{"formula": "CuH4C17SeN2", "sg": "C2/c", "xc": "ML-r2SCAN with spin–orbit coupling", "spin splitting of the valence band [meV]": 0.0}